Learned estimates of DFT results for real and hypothetical materials (not simulated directly)

- TaPd2 on Ga2AsSb(001): ML-r2SCAN interfacial energy 0.44 J/m2
- ScZn/c-BN (001) Schottky contact: ML-r2SCAN interfacial energy 1.92 J/m2
- Ru on F-terminated diamond(110): ML-r2SCAN interfacial energy -1.62 J/m2
- YIn/silicon (111) Schottky contact, with segregated Cl: ML-r2SCAN interfacial energy -0.58 J/m2
- AgZn/c-BN (110) Schottky contact: ML-r2SCAN interfacial energy 3.60 J/m2
- PtCoO<sub>2</sub>/H-terminated diamond (001) Schottky contact: ML-r2SCAN interfacial energy -0.07 J/m2
- ErAu<sub>2</sub>/diamond (111) Schottky contact: ML-r2SCAN interfacial energy 3.44 J/m2
- hafnium disilicide/F-terminated diamond (001) Schottky contact: ML-r2SCAN interfacial energy -2.51 J/m2
- ScGa/germanium (110) Schottky contact: ML-r2SCAN interfacial energy -0.38 J/m2
- BePd/gallium antimonide (110) Schottky contact: ML-r2SCAN interfacial energy 0.60 J/m2
- titanium hydride/In<sub>2</sub>AsP (110) Schottky contact: ML-r2SCAN interfacial energy 0.88 J/m2
- nickel arsenide/6H-SiC (0001) Schottky contact: ML-r2SCAN interfacial energy 1.51 J/m2
- TaPd3 on GaAs(110): ML-r2SCAN interfacial energy 0.68 J/m2
- platinum digermanide/SiGe (001) Schottky contact: ML-r2SCAN interfacial energy 0.70 J/m2
- nitinol/cadmium sulfide (000-1) Schottky contact: ML-r2SCAN interfacial energy -0.82 J/m2
- TaPd<sub>2</sub>/cadmium telluride (001) Schottky contact: ML-r2SCAN interfacial energy 0.80 J/m2
- TiCr<sub>2</sub>/F-terminated diamond (001) Schottky contact: ML-r2SCAN interfacial energy -1.66 J/m2
- HfSi2 on Ge(001): ML-r2SCAN interfacial energy 0.68 J/m2
- TaRh<sub>3</sub>/AlGaAs<sub>2</sub> (001) Schottky contact: ML-r2SCAN interfacial energy 0.69 J/m2
- niobium monoxide/β-Ga<sub>2</sub>O<sub>3</sub> (-201) Schottky contact: ML-r2SCAN interfacial energy -2.58 J/m2
- PdGa<sub>5</sub>/beryllium telluride (110) Schottky contact: ML-r2SCAN interfacial energy 0.48 J/m2
- Sn4As3 on ZnS(001): ML-r2SCAN interfacial energy 0.64 J/m2
- PtIn2 on 6H-SiC(0001): ML-r2SCAN interfacial energy 1.74 J/m2
- dirhodium phosphide/cadmium selenide (10-10) Schottky contact: ML-r2SCAN interfacial energy 1.11 J/m2
- TiGa<sub>3</sub>/SiGe (001) Schottky contact: ML-r2SCAN interfacial energy 1.08 J/m2
- TiRu/4H-SiC (0001) Schottky contact: ML-r2SCAN interfacial energy 2.34 J/m2
- lead/diamond (111) Schottky contact: ML-r2SCAN interfacial energy 3.87 J/m2
- vanadium diantimonide/boron arsenide (110) Schottky contact: ML-r2SCAN interfacial energy 1.27 J/m2
- tantalum carbide/6H-SiC (0001) Schottky contact: ML-r2SCAN interfacial energy 1.81 J/m2
- YPd<sub>3</sub>/indium phosphide (001) Schottky contact: ML-r2SCAN interfacial energy 0.06 J/m2
- ScRh/zinc selenide (001) Schottky contact: ML-r2SCAN interfacial energy 0.18 J/m2
- PdSn<sub>4</sub>/gallium arsenide (110) Schottky contact: ML-r2SCAN interfacial energy 0.66 J/m2